Calculated results with some random noise added

According to approximate HSE06, Sr substituting for Hf and Nb on the Hf sublattice on neighbouring sites in monoclinic HfO2 has a binding energy (positive if they attract) (Nb_Hf(-1) + Sr_Hf(-2) → Nb_Hf–Sr_Hf(-3)) of -0.61 eV.
According to approximate HSE06, a nearest-neighbor pair of a N vacancy and Be in place of one B atom in BN (F-43m) (remark: v_N can rearrange into a lower defect) has a binding energy (positive if they attract) (between neutral defects) of 5.99 eV.
According to approximate HSE06, Ga at a site normally held by Hf next to substitutional Ta on the Hf site in Hf0.5Zr0.5O2 in hafnia's polar orthorhombic form, with Hf and Zr in alternate (001) planes has a complex binding energy for total charge +1 of 0.17 eV.
According to approximate HSE06, Al at a Zn site paired with a N atom occupying an O site in InGaZnO4 (P2/m) (an ordered alloy) has a reaction energy gain for Al_Zn(+1) + N_O(0) → Al_Zn–N_O(+1) of 0.14 eV.
According to approximate HSE06, a nearest-neighbor pair of a vacancy on the O site and Ca at a La site in rhombohedral LaAlO3 has a binding energy associated with Ca_La(-1) + v_O(0) → Ca_La–v_O(-1) of 0.37 eV.
According to approximate HSE06, the Cl_O-H_i complex in β-Ga2O3 has a binding energy at E_F = the conduction band's bottom of -0.59 eV.
According to approximate HSE06, the Si-on-In substitution next to Cd occupying one In site in zinc-blende InP (F-43m) has a binding energy with the Fermi level at the conduction band's bottom of 0.48 eV.
According to approximate HSE06, Ge on Zr's site next to La on Zr's site in m-ZrO2 (remark: the host may rearrange around La_Zr(+1)) has a complex binding energy for total charge +2 of 0.55 eV.
According to approximate HSE06, Cl on O's site next to N on O's site in sapphire (Al2O3) has a complex binding energy for total charge +2 of -0.7 eV.